Estimates for ideal, clean interfaces

1. film of Pd(001) on BaWO4(001) (scheelite type): ML-predicted r2SCAN+rVV10 (remark: this method failed a lab check: a work of adhesion's change between two substrates) work of separation 0.77 J/m²
2. Zr3Te(110)/YGe(001): ML-predicted r2SCAN+rVV10 work of separation 3.08 J/m²
3. P21/c Pd7Se2(10-1) on Pm-3m VRh3(100): ML-predicted r2SCAN+rVV10 work of separation 4.36 J/m²
4. AlAsO4(01-12)/CdAs2O6(10-10): ML-predicted r2SCAN+rVV10 work of separation 1.16 J/m²
5. TiC(100)/PrN(100): ML-predicted r2SCAN+rVV10 (remark: this method failed a lab check: work of separation) work of separation 1.18 J/m²
6. P4/mmm FePt(101) on Fm-3m ErAs(100): ML-predicted r2SCAN+rVV10 work of separation 2.19 J/m²
7. CrSBr(001)/HfS2(0001): ML-predicted r2SCAN+rVV10 work of separation 0.19 J/m²
8. Fm-3m Cu(111) on Pcca BiGaO3(001): ML-predicted r2SCAN+rVV10 (remark: this method failed a lab check: work of separation) work of separation 0.95 J/m²
9. LaSe(100)/Y3Ge5(001): ML-predicted r2SCAN+rVV10 work of separation 1.29 J/m²
10. ZrPtGe(001)/Mo(111): ML-predicted r2SCAN+rVV10 work of separation 4.01 J/m²
11. YB4(100)/Mn2Au(110): ML-predicted r2SCAN+rVV10 work of separation 2.14 J/m²
12. Pt2Si(112)/TaIr3(100): ML-predicted r2SCAN+rVV10 work of separation 4.59 J/m²
13. Fd-3m Ge(100) on I41/a SrZnF4(001): ML-predicted r2SCAN+rVV10 work of separation 0.45 J/m²
14. NbGe2(10-10)/TaAs(001): ML-predicted r2SCAN+rVV10 work of separation 4.03 J/m²
15. LaZn(111)/Pt2Si(101): ML-predicted r2SCAN+rVV10 work of separation 2.91 J/m²
16. LaH2(110)/Ni(100): ML-predicted r2SCAN+rVV10 work of separation 2.14 J/m²
17. TaN(10-10) [P-6m2]/Cu2GeTe3(010): ML-predicted r2SCAN+rVV10 work of separation 0.48 J/m²
18. P-6m2 MoC(11-20) on Pbcn Rh2O3(100): ML-predicted r2SCAN+rVV10 (remark: this method failed a lab check: work of separation) work of separation 3.83 J/m²
19. Mo5Si3(110)/Nb5Si3(110): ML-predicted r2SCAN+rVV10 work of separation 5.64 J/m²
20. P4/nmm ZrS(001) on I-42m Cu2HgGeS4(001): ML-predicted r2SCAN+rVV10 (remark: this method failed a lab check: work of separation) work of separation 0.5 J/m²
21. Au(110)/ZrOS(110): ML-predicted r2SCAN+rVV10 (remark: this method failed a lab check: work of separation) work of separation 1.1 J/m²
22. Hf3Ge(110)/HfSiO4(101): ML-predicted r2SCAN+rVV10 (remark: this method failed a lab check: work of separation) work of separation 2.29 J/m²
23. Fm-3m NbN(100) on P-1 HfZrO4(001) [baddeleyite (001)]: ML-predicted r2SCAN+rVV10 (remark: this method failed a lab check: work of separation) work of separation 1.78 J/m²
24. Pt2Ge(10-10)/Nb(100): ML-predicted r2SCAN+rVV10 work of separation 4.85 J/m²
25. CuTe(001)/Ta2Ni(211): ML-predicted r2SCAN+rVV10 work of separation 2.13 J/m²
26. Cu3Sn(100)/Li(110): ML-predicted r2SCAN+rVV10 work of separation 1.83 J/m²
27. TaRu(111)/CoGa(110): ML-predicted r2SCAN+rVV10 work of separation 4.12 J/m²
28. MnPd(110)/hexagonal La(0001): ML-predicted r2SCAN+rVV10 work of separation 2.73 J/m²
29. Hf5Te4(100)/CdCN2(11-20): ML-predicted r2SCAN+rVV10 (remark: this method failed a lab check: work of separation) work of separation 0.7 J/m²
30. Zr5Si3(0001)/TaSi2(0001): ML-predicted r2SCAN+rVV10 work of separation 3.85 J/m²
31. Cu3TaSe4(100)/LaSF(001): ML-predicted r2SCAN+rVV10 work of separation 0.84 J/m²
32. Ti2AlC(0001)/ZrRh3(100): ML-predicted r2SCAN+rVV10 work of separation 5.7 J/m²